Values estimated by a neural network for known or invented materials (not first-principles results)

largely disordered Sr$_{3}$Nb on a-Al$_{2}$O$_{3}$, interfacial oxygen 2 nm⁻² by ML-r²SCAN (remark: a learned potential made the glass) -> W$_{sep}$ (unrelaxed) 3.08 J/m2
Nb$_{3}$Mo on a-ZrO$_{2}$, interfacial oxygen 4.5 nm⁻² by ML-r²SCAN (remark: a learned potential made the glass) -> W$_{sep}$ (unrelaxed) 3.44 J/m2
crystalline Re$_{3}$ZrN$_{4}$ on a-HfSiO$_{4}$ by ML-r²SCAN (remark: a learned potential made the glass) -> W$_{sep}$ (unrelaxed) 0.94 J/m2
crystalline HfMoC2 on amorphous HfO2 with 7 O/nm² between them by ML-r²SCAN (remark: a learned potential made the glass) -> W$_{sep}$ (unrelaxed) 3.08 J/m2
crystalline Ti$_{3}$Mo on a-ZrO$_{2}$, interfacial oxygen 2 nm⁻² by ML-r²SCAN (remark: a learned potential made the glass) -> W$_{sep}$ (unrelaxed) 4.32 J/m2
zirconium on a-Al$_{2}$O$_{3}$ by ML-r²SCAN (remark: a learned potential made the glass) -> W$_{sep}$ (unrelaxed) 3.53 J/m2
crystalline AgZr on a-ZrO$_{2}$ by ML-r²SCAN (remark: a learned potential made the glass) -> W$_{sep}$ (unrelaxed) 3.29 J/m2
crystalline Nb$_{3}$Pd on a-ZrO$_{2}$ by ML-r²SCAN (remark: a learned potential made the glass) -> W$_{sep}$ (unrelaxed) 3.29 J/m2
NiPd on a-HfO$_{2}$, interfacial oxygen 4.5 nm⁻² by ML-r²SCAN (remark: a learned potential made the glass) -> W$_{sep}$ (unrelaxed) 2.32 J/m2
Au$_{3}$Ba on a-HfSiO$_{4}$ by ML-r²SCAN (remark: a learned potential made the glass) -> W$_{sep}$ (unrelaxed) 1.28 J/m2
Be$_{3}$Pt on a-Al$_{2}$O$_{3}$ by ML-r²SCAN (remark: a learned potential made the glass) -> W$_{sep}$ (unrelaxed) 2.92 J/m2
crystalline Nb$_{3}$HfC$_{4}$ on a-HfO$_{2}$ by ML-r²SCAN (remark: a learned potential made the glass) -> W$_{sep}$ (unrelaxed) 1.76 J/m2
crystalline Mo$_{3}$AlC$_{4}$ on a-Al$_{2}$O$_{3}$ by ML-r²SCAN (remark: a learned potential made the glass) -> W$_{sep}$ (unrelaxed) 1.52 J/m2
crystalline HfNbN$_{2}$ on a-HfSiO$_{4}$, interfacial oxygen 7 nm⁻² by ML-r²SCAN (remark: a learned potential made the glass) -> W$_{sep}$ (unrelaxed) 3.35 J/m2
crystalline Nb$_{3}$NiC$_{4}$ on a-ZrO$_{2}$, interfacial oxygen 4.5 nm⁻² by ML-r²SCAN (remark: a learned potential made the glass) -> W$_{sep}$ (unrelaxed) 3.35 J/m2
crystalline Pb$_{3}$BeN$_{4}$ on a-HfO$_{2}$, interfacial oxygen 2 nm⁻² by ML-r²SCAN (remark: a learned potential made the glass) -> W$_{sep}$ (unrelaxed) 2.39 J/m2
crystalline HfTi on a-ZrO$_{2}$ by ML-r²SCAN (remark: a learned potential made the glass) -> W$_{sep}$ (unrelaxed) 4.80 J/m2
Cd3La on amorphous HfO2 by ML-r²SCAN (remark: a learned potential made the glass) -> W$_{sep}$ (unrelaxed) 2.06 J/m2
CaIn on a-ZrO$_{2}$ by ML-r²SCAN (remark: a learned potential made the glass) -> W$_{sep}$ (unrelaxed) 2.73 J/m2
Ru$_{3}$Mn on a-SiO$_{2}$ by ML-r²SCAN (remark: a learned potential made the glass) -> W$_{sep}$ (unrelaxed) 0.94 J/m2
crystalline VAlC$_{2}$ on a-ZrO$_{2}$ by ML-r²SCAN (remark: a learned potential made the glass) -> W$_{sep}$ (unrelaxed) 3.07 J/m2
crystalline Nb$_{3}$YC$_{4}$ on a-HfSiO$_{4}$, interfacial oxygen 2 nm⁻² by ML-r²SCAN (remark: a learned potential made the glass) -> W$_{sep}$ (unrelaxed) 2.20 J/m2
crystalline NbC on amorphous HfSiO4 with 2 O/nm² between them by ML-r²SCAN (remark: a learned potential made the glass) -> W$_{sep}$ (unrelaxed) 1.99 J/m2
largely disordered AuZr on a-ZrO$_{2}$, interfacial oxygen 2 nm⁻² by ML-r²SCAN (remark: a learned potential made the glass) -> W$_{sep}$ (unrelaxed) 4.14 J/m2